Surrogate-model predictions

At the ML-HSE06 level, Be on C's site next to Zn on C's site in cubic diamond (C) (remark: shallow levels aren't counted) shows a thermodynamic charge transition level (+1/0) from the valence band of 0.72 eV.

At the ML-HSE06 level, a vacancy on the As sublattice adjacent to Y at a site normally held by Ga in zinc-blende GaAs (remark: shallow levels aren't counted) shows a +1/-1 level, VBM-referenced of 0.75 eV.

According to ML-estimated HSE06, a complex of a Ge_In substitution and a Ti_Zn substitution in InGaZnO4 [P2/m] (an ordered alloy) has a binding energy for Ge_In(+1) + Ti_Zn(+2) → Ge_In–Ti_Zn(+3) of -0.5 eV.

At the ML-predicted HSE06 level, the nearest-neighbour pair of interstitial C and Li at an interstitial site in silicon (remark: shallow levels aren't counted) shows a ε(+1/0) above the valence band maximum of 0.52 eV.

According to ML-HSE06, Zr substituting for Ga with one Nb atom in place of a host Ga atom as its nearest neighbour in β-Ga2O3 has an energy released by the reaction Nb_Ga(+1) + Zr_Ga(+1) → Nb_Ga–Zr_Ga(+2) of -0.27 eV.

At the ML-HSE06 level, substitutional Li on the Zr sublattice beside a Be atom occupying a Zr site in monoclinic ZrO2 [P21/c] shows a binding energy (attraction positive) for Be_Zr(-2) + Li_Zr(-3) → Be_Zr–Li_Zr(-5) of -0.67 eV.

According to estimated HSE06, Ag on the Si sublattice next to Ag at a site normally held by Si in α-quartz SiO2 has a E_B (neutral) of 1.96 eV.

According to ML-predicted HSE06, interstitial W in the 0 charge state in α-Al2O3 has a diffusion barrier of 2.31 eV.

At the ML-r2SCAN level, the K_Co–V_Co complex in hcp Co shows a rate-limiting migration barrier of 1.62 eV.

According to ML-HSE06, oxygen replacing a germanium atom paired with a hydrogen interstitial in zinc-blende SiGe (an ordered alloy) has a fixed-charge binding energy (q = -1) of 1.49 eV.

According to estimated HSE06, Ge occupying one In site and the Na_In substitutional defect on neighbouring sites in bixbyite In2O3 [Ia-3] (remark: shallow levels aren't counted) has a transition level above valence band (0/-1) of 0.82 eV.

According to ML-HSE06, the Sn-on-Mg substitution in the first coordination shell of an interstitial N atom in B1 MgO has a binding energy (positive if they attract) (Sn_Mg(0) + N_i(-1) → Sn_Mg–N_i(-1)) of 0.7 eV.

According to estimated HSE06, the P-on-N substitution paired with Y occupying one Ga site at nearest-neighbour distance in wurtzite GaN [P63mc] has a neutral binding energy of -0.44 eV.

According to ML-estimated HSE06, Re substituting for Ti next to Zn replacing a Sr atom in tetragonal SrTiO3 has a binding energy (positive if they attract) (Fermi level at mid-gap) of 0.38 eV.

According to surrogate HSE06, a Ga atom occupying a C site paired with substitutional P on the C sublattice in 4H-SiC has a binding energy when E_F lies at the conduction band's bottom of 0.33 eV.

At the ML-estimated r2SCAN level, Cl on N moving with a neighbouring V_N carrying total charge +3 in Si2N2O (orthorhombic) shows a migration barrier of 4.38 eV.

At the ML-predicted HSE06 level, the first-neighbour pair formed by a single F interstitial and a single Re atom replacing Hf in monoclinic HfO2 shows an equilibrium binding energy at the conduction band's bottom of -0.3 eV.

At the ML-r2SCAN level, Ba_i in the +2 charge state in rutile TiO2 shows a long-range migration barrier of 1.79 eV.

According to estimated HSE06, Nb occupying one B site and the In-on-B substitution side by side in h-BN (remark: shallow levels aren't counted) has a distance of the 0/-1 level below the conduction band of 0.9 eV.

According to estimated HSE06, the O-on-N substitution paired with interstitial Mn at nearest-neighbour distance in wurtzite AlN has an association energy for O_N(+1) + Mn_i(+2) → O_N–Mn_i(+3) of -1.31 eV.

According to ML-estimated r2SCAN, Br substituting O and migrating via a O vacancy with charge +3 in wurtzite BeO has a kinetic barrier to long-range diffusion of 2.89 eV.

According to ML-predicted HSE06, the nearest-neighbour pair of As at a site normally held by P and Y on the In sublattice in zinc-blende InP has an energy gain upon As_P(0) + Y_In(0) → As_P–Y_In(0) of -0.02 eV.

According to ML-estimated HSE06, Si substituting for Hf beside C in place of one Hf atom in HfZrO4 [Pc] (an ordered alloy) (remark: shallow levels aren't counted) has a thermodynamic charge transition level (-2/-4) from the valence band of 4.98 eV.

At the estimated HSE06 level, a complex of a silicon atom occupying a zinc site and interstitial hydrogen in zinc-blende ZnSe (remark: shallow levels aren't counted) shows a transition level for +3/+1 relative to the VBM of 0.6 eV.